{"compound": "Pm-3m Ba3SnO(110)/Pm-3m CsHgF3(100)", "method": "ML-r²SCAN+rVV10 with HSE06 band edges", "remark": "this method failed a lab check", "E_c − E_F at the interface [eV]": -0.20}
{"compound": "NaLaPt", "space_group": "Cmcm", "method": "ML-r²SCAN, quasi-harmonic to first order", "r²SCAN orientation-averaged coefficient of linear thermal expansion at room temperature [10⁻⁶/K]": 20.8}
{"compound": "V5Tl2O6", "space_group": "R-3m", "method": "ML-DFT (r2SCAN)", "bulk elastic modulus [GPa]": 115}
{"compound": "P2_1/c NdPO4(001) on C2/m MgMoO4(010)", "method": "ML-r²SCAN+rVV10", "remark": "this method failed a lab check", "separation work [J/m2]": 0.80}
{"compound": "AlP0.25Sb0.75/Zn0.9375Cd0.0625Te interface (substrate: GaAs(110))", "method": "ML-HSE06 + spin-orbit coupling", "remark": "this method failed a lab check", "CBO (Zn0.9375Cd0.0625Te relative to AlP0.25Sb0.75) [eV]": 0.52}
{"compound": "amorphous antimony-selenium (11 at.% Sb and 89 at.% Se)", "method": "ML-r²SCAN with HSE06's shift", "remark": "a learned potential made the glass; this method failed a lab check", "estimated Tauc gap [eV]": 1.31}
{"compound": "Ta6O", "space_group": "P-31m", "system": "(0001) surface", "method": "ML-DFT (r2SCAN)", "surface energy [J/m2]": 2.28}
{"compound": "amorphous Al-Hf-Ti-O (cation ratio Al:Hf:Ti = 50:45:5)", "method": "ML-r²SCAN+rVV10", "remark": "a learned potential made the glass", "formation energy per atom [eV/atom]": -3.47}
{"compound": "ordered In0.25Ga0.75N", "space_group": "Cm", "system": "Sn dopant on an In site", "method": "ML-hybrid DFT (HSE06)", "remark": "further charges may be stable", "E(0/1+) - E_VBM [eV]": 2.17}
{"compound": "CaSrAlPN4", "space_group": "I-4", "method": "ML-DFT (r2SCAN)", "optical dielectric constant calculated with r2SCAN": 4.63}
{"compound": "Ti9Lu4Y2O27", "space_group": "C2/m", "method": "ML-DFT (r2SCAN)", "shear modulus G [GPa]": 84}
{"compound": "PtAgTl", "space_group": "P63/mmc", "method": "ML-r²SCAN+rVV10", "bulk elastic modulus [GPa]": 125}
{"compound": "Sn2Al2SrO8", "space_group": "P-3", "system": "T/K = 300", "method": "ML-DFT (r2SCAN)", "κ_lat without phonon-isotope scattering [W m-1 K-1]": 4.4}
{"compound": "amorphous Ge16As19Se38Te27", "method": "ML-r²SCAN+rVV10", "remark": "a learned potential made the glass", "density [g/cm³]": 4.73}
{"compound": "Mg2C3", "space_group": "Pnnm", "system": "H in an interstitial position", "method": "an ML model of the study of a defect (r²SCAN, against HSE06's band edges, with one trapped carrier's self-interaction removed)", "remark": "further charges may be stable", "ΔE_f of the defect at midgap under optimal growth conditions for its formation [eV]": 1.56}
{"compound": "SrCu(SeO3)2", "space_group": "P4/mmm", "system": "at 300 K", "method": "ML-DFT (r2SCAN)", "κ_lat without phonon-isotope scattering [W m-1 K-1]": 2.92}
{"compound": "amorphous Zn54Sn35Zr11 oxide", "method": "ML-r²SCAN+rVV10", "remark": "a learned potential made the glass", "formation energy per atom [eV/atom]": -1.92}
{"compound": "Pmc21 AlInN2(010) [wurtzite (10-10)] on P63mc AlN(11-20)", "method": "ML-r²SCAN+rVV10 with HSE06 band edges", "VBO (AlInN2 relative to AlN) [eV]": 0.56}
{"compound": "Hf2B3Co", "space_group": "P63/mmc", "method": "ML-DFT (r2SCAN)", "estimated band gap [eV]": 0.00}
{"compound": "1L GeS/Pt(110)", "method": "ML-r²SCAN+rVV10 with HSE06 band edges", "remark": "this method failed a lab check", "E_c − E_F at the interface [eV]": 1.02}
{"compound": "Ga3AuNd", "space_group": "I4mm", "system": "(105) surface", "method": "ML-DFT (r2SCAN)", "work function φ [eV]": 3.94}
{"compound": "InYRb2Te4", "space_group": "Fmm2", "method": "ML-r²SCAN+rVV10", "formation energy [eV/atom]": -1.21}
{"compound": "Al3LaC3", "space_group": "P6_3/mmc", "system": "(0001) surface, from the bulk band edges", "method": "ML-hybrid DFT (HSE06)", "ionization potential (IP) [eV]": 1.72}
{"compound": "Fm-3m RbBr(110) on Pna21 MgSiN2(010), fit 2", "method": "ML-r²SCAN+rVV10 with HSE06 band edges", "VBO (RbBr relative to MgSiN2) [eV]": -0.93}
{"compound": "P2/c ScNbO4(010) on P2/c ScTaO4(010)", "method": "ML-r²SCAN+rVV10", "remark": "this method failed a lab check", "separation work [J/m2]": 2.44}
{"compound": "BaSnO3/Sr0.5Ca0.5SnO3 interface (substrate: PbTiO3(001))", "method": "an ML model of a dielectric-dependent hybrid + spin-orbit coupling", "remark": "this method failed a lab check", "CBO (Sr0.5Ca0.5SnO3 relative to BaSnO3) [eV]": 1.07}
{"compound": "1L Bi2Te3/Pd(100)", "method": "ML-r²SCAN+rVV10 with HSE06 band edges", "remark": "this method failed a lab check", "E_c − E_F at the interface [eV]": -0.38}
{"compound": "Bi2Te2S", "space_group": "R-3m", "system": "Pr on Bi's site, in the growth that favours it most", "method": "ML-r²SCAN+rVV10 with HSE06 band edges", "remark": "further charges may be stable", "ΔH_f (E_F = E_VBM + E_g/2) [eV]": 0.61}
{"compound": "Fe2BaAs2", "space_group": "I4/mmm", "method": "ML-DFT (r2SCAN)", "remark": "without LO-TO splitting", "highest optical phonon frequency at Γ [cm-1]": 262}
{"compound": "Ir(111) on scheelite-type CaWO4(001)", "method": "ML-r²SCAN+rVV10", "remark": "this method failed a lab check", "ideal work of separation (W_sep) [J/m2]": 0.69}
{"compound": "Pm-3n Mo3Ga(110) on Fddd RuGa2(010)", "method": "ML-r²SCAN+rVV10 with HSE06 band edges", "remark": "this method failed a lab check", "E_c − E_F at the interface [eV]": 0.74}
{"compound": "RhPb2/O-terminated diamond(001) Schottky contact", "method": "ML-r²SCAN with HSE06 band edges", "remark": "this method failed a lab check", "E_c − E_F at the interface [eV]": 2.94}